These notes report only estimates from a machine-learned model of what the named methods would give, not calculations or measurements. Some random noise has been added.

What does ML-estimated HSE06 give for the neutral-pair binding energy (positive when the pair is more stable than its separate neutral parts) of the nearest-neighbour configuration of the V_Ge defect and a single Ru atom replacing Ge in germanium? 1.7 eV.
The value we adopt for the ML-estimated HSE06 pair stabilization energy (energy saved by combining two neutral defects into a neutral complex) of the first-neighbour pair formed by a single Ge vacancy and Sn at a site normally held by Ge in quartz-type GeO2 is about 3.03 eV.
As for the nearest-neighbour pair of the Li interstitial and a single Sb atom replacing Si in SiGe, ordered as zinc blende (the real alloy is random), the association energy (energy released on pairing, with all species neutral) with ML-estimated HSE06 comes out at about 0.3 eV.
In the ML-estimated r2SCAN+rVV10 description of Sn(100) deposited over H at a dose of 1.0e15 cm^-2 on Mo2N(101) (anti-anatase structure) (remark: this method has passed no lab check, and failed one on pairs that react), the interfacial work of separation (both surfaces relaxed, impurity retained by the one that binds it more strongly) is 1.3 J/m2.
Result for the Pt(111)/baddeleyite-type ZrO2(001) junction incorporating 1.9 C atoms per square nanometre (remark: not checked against measurements), ML-estimated r2SCAN level, relaxed separation work (lower of the values for leaving the impurity on the film or on the substrate): 0.73 J/m².
In the case of Ge (Fd-3m) containing the Ni-on-Ge substitution and an interstitial Li atom as nearest neighbours, the pair binding energy (energy of the isolated neutral defects minus that of the neutral pair) from ML-estimated HSE06 is about 1.1 eV.
